Rough figures, taken from calculations and perturbed at random

Formula	Space group	System	Functional	Remark	Result
monoclinic HfO2	-	Al_Hf-Mg_Hf complex	approximate HSE06	-	defect-pair binding energy for Al_Hf(-1) + Mg_Hf(-2) → Al_Hf–Mg_Hf(-3) -0.17 eV
4H-SiC	-	N atom at an interstitial site beside a P atom occupying a C site	approximate HSE06	N_i can rearrange into a lower defect	Fermi-level-dependent binding energy at the conduction band's bottom 0.47 eV
cubic Sc2O3	Ia-3	F on O's site next to Zr on Sc's site	approximate HSE06	-	energy lowering upon pairing, F_O(+1) + Zr_Sc(0) → F_O–Zr_Sc(+1) -0.13 eV
cubic In2O3	-	Ga on In's site next to Zr on In's site	approximate HSE06	-	binding energy (positive if they attract) (Ga_In(0) + Zr_In(+1) → Ga_In–Zr_In(+1)) 0.13 eV
molybdenite (MoS2)	P63/mmc	Nb_Mo substitutional defect in the first coordination shell of a vacant Mo site	approximate HSE06	-	defect-pair binding energy for Nb_Mo(-1) + v_Mo(-1) → Nb_Mo–v_Mo(-2) 0.05 eV
InGaZnO4	P2/m	1NN complex of a single Hf atom replacing In with substitutional Si on the Ga site, an ordered alloy	approximate HSE06	-	binding energy (positive if they attract) (Hf_In(+1) + Si_Ga(+1) → Hf_In–Si_Ga(+2)) 0.06 eV
wurtzite GaN	-	complex of Li on the Ga site and Mg substituting for Ga	approximate HSE06	-	association energy for Li_Ga(0) + Mg_Ga(-1) → Li_Ga–Mg_Ga(-1) 0.21 eV
α-Al2O3	-	Ge on Al's site next to Zr on Al's site	approximate HSE06	-	fixed-charge binding energy (q = -1) 0.77 eV